# Properties predicted by machine learning for real and hypothetical materials (not first-principles results)

- tetragonal SrYTh2CoHg2 (#119): ML-DFT (r2SCAN) ε′(633 nm) -1.5
- Pd8Zn2In (C2/m): ML-DFT (r2SCAN) abs. cross section per particle volume (small sphere in water, 700–1350 nm) 4.69 μm²/μm³
- cubic Lu6In16Si3N8 (#216): ML-DFT (r2SCAN) transverse contraction ratio 0.297
- monoclinic C4H2KN3O (#14): ML-r2SCAN+SOC valence-band spin-splitting constant 0.0000 eV Å
- monoclinic Ti3Zr2SbN6 (#12): ML-DFT (r2SCAN) ε_2^inter(0.5 eV) 68
- rutile-type CoF2: ML-r2SCAN+U estimated volumetric deformation potential of the energy gap 1.51 eV
- VOCl3 (Cm): ML-r2SCAN+SOC CB spin splitting 0.6 meV
- Zr5H10CuO6 (P21): ML-r2SCAN+rVV10 average sound speed v_avg 3.89 km/s
- tetragonal Sr6Li3Fe2Co4O13F4 (#139): ML-r2SCAN+U shifted to the HSE06 gap Abbe number V_d 17.3
- BaPt5K7 (Pm): ML-DFT (r2SCAN) abs. cross section per particle volume (small sphere in water, 700–1350 nm) 5.53 μm²/μm³
- orthorhombic NiSc2Al (#46): ML-DFT (r2SCAN) minimum Drude plasma frequency over polarization directions 2.11 eV
- monoclinic C4H4BaO6 (#14): ML-hybrid DFT (HSE06) estimated minimum direct band gap 6.40 eV